Within ML-r2SCAN meta-GGA, the (112) LaPdSiGa2 surface (No. 129) is found to have a workfunction of 3.86 eV. The (01-12) surface of KSr3PtO6 (R-3c) was studied in ML-r2SCAN meta-GGA, where its workfunction equals 2.76 eV. Within ML-r2SCAN meta-GGA, Ca3Mg12Nb15In6Ag (No. 107) is found to have an ωp of 2.75 eV. YAgTeS (P21) (at 300 K) was studied in ML-r²SCAN+rVV10, where its lattice contribution to thermal conductivity in the isotopically pure limit equals 1.05 W/(m·K). Within ML-r2SCAN meta-GGA, amorphous Mo–W–O (28 at.% Mo, 4 at.% W and 68 at.% O) (remark: a learned potential made the glass) is found to have a formation energy per atom (E_form) of -2.18 eV atom⁻¹. Ba2Mg10CuSn4 (No. 136) was studied in ML-r2SCAN meta-GGA, where its modulus of elasticity in shear equals 29.3 GPa. SrSe(100) with a FeP2(010) overlayer was studied in ML-r²SCAN+rVV10 (remark: this method failed a lab check), where its work of separation W_sep equals 0.50 J/m2. the (0001) Ca4Bi2O9 surface (No. 176) was studied in ML-r2SCAN meta-GGA, where its ionization potential (IP) equals 4.75 eV. Within ML-r2SCAN meta-GGA, Lu2Si2O7 (P21/c) is found to have a me* of 0.48 m_e. Within ML-r2SCAN meta-GGA, the (120) Cs2FeSiS4 surface (No. 31) (from the bulk band edges) is found to have an ionization potential (IP) of 3.48 eV. LiNa2Br6 (No. 136) was studied in ML-r²SCAN, from the Fermi surface, where its directionally averaged Drude plasma energy equals 2.19 eV. Mg6Al3AgAu6 (No. 216) was studied in ML-r2SCAN meta-GGA, where its ωp equals 5.74 eV. Within ML-r²SCAN+rVV10, Rb3Na2CuSb2 (No. 194) is found to have an estimated energy band gap of 0.91 eV. Sc2GeTe4 (No. 2) was studied in ML-r²SCAN+rVV10 (remark: without LO-TO splitting), where its highest phonon wavenumber at q = 0 (without LO–TO splitting) equals 239 cm-1. Ca2YSbO6 (No. 38) was studied in ML-r2SCAN meta-GGA, where its estimated energy band gap equals 3.86 eV. Within ML-r2SCAN meta-GGA, ScHf3N4 (No. 221) is found to have an estimated energy band gap of 0.00 eV. Te at infinite dilution in Al (aluminum) was studied in ML-r2SCAN meta-GGA, where its impurity solution energy relative to its pure element equals 1.79 eV. amorphous MgBON (33 at.% Mg, 18.6 at.% B, 23.2 at.% O and 25.1 at.% N) was studied in ML-r²SCAN+rVV10 (remark: a learned potential made the glass), where its formation energy per atom (E_form) equals -1.86 eV atom⁻¹. Mg on Cu's site in LiCuCO3 (P21/c) was studied in ML-r²SCAN with HSE06 band edges (remark: further charges may be stable), where its trap level Et − Ev (0/+) equals 1.95 eV. the (114) Ba3Ag8 surface (No. 71) was studied in ML-RPBE, where its CO adsorption energy using the revised PBE functional of Hammer, Hansen and Nørskov equals -0.33 eV. single-layer antimonene contacted by Pb(100) was studied in ML-r²SCAN+rVV10 with HSE06 band edges (remark: this method failed a lab check), where its ΦBn equals 0.68 eV. Sc3H3Pd4W (No. 166) was studied in ML-r²SCAN+rVV10, where its modulus of elasticity in shear equals 45.0 GPa. the Na0.5K0.5NbO3/BaTiO3 interface, pseudomorphic on KTaO3(001) was studied in an ML model of a dielectric-dependent hybrid + spin-orbit coupling (remark: this method failed a lab check), where its conduction band lineup (BaTiO3 measured from K0.5Na0.5NbO3) equals 0.39 eV. Zn on the Ca site in Mg3CaO4 (No. 65) was studied in ML-HSE06 hybrid DFT (remark: further charges may be stable), where its trap level Et − Ev (0/+) equals 0.53 eV. La on the Hg site in HgBS2 (No. 122) was studied in ML-r²SCAN with HSE06 band edges (remark: further charges may be stable), where its trap level Et − Ev (0/+) equals 1.99 eV. the Ga0.9375In0.0625P/Ga0.3125Al0.6875As interface, pseudomorphic on AlAs0.5625P0.4375(001) was studied in ML-HSE06 + spin-orbit coupling (remark: this method failed a lab check), where its conduction band lineup (Al0.6875Ga0.3125As measured from In0.0625Ga0.9375P) equals 0.02 eV. Within ML-r²SCAN with HSE06 band edges, C on Si's site in BeSiAsP (Cc) (remark: further charges may be stable) is found to have a trap level Et − Ev (0/+) of 0.01 eV. CoSiO3 (Pbcn) was studied in ML-r²SCAN+U (remark: without LO-TO splitting), where its highest phonon wavenumber at q = 0 (without LO–TO splitting) equals 1102 cm-1. Tm2Ge3ScTe6 (No. 12) was studied in ML-r²SCAN+rVV10, where its ωp equals 2.45 eV. Within ML-r2SCAN meta-GGA, the (Ca_Sn + Sn_Ca) defect complex in perovskite calcium tin oxide (charge: 0) is found to have a close anti-site pair energy of 2.53 eV. ZnBe2Te3 (No. 5) was studied in ML-r²SCAN+rVV10, where its modulus of elasticity in shear equals 35.8 GPa. LiDyP4O12 (C2/c) was studied in ML-r2SCAN meta-GGA, where its electronic part of the relative permittivity (εel) equals 2.63.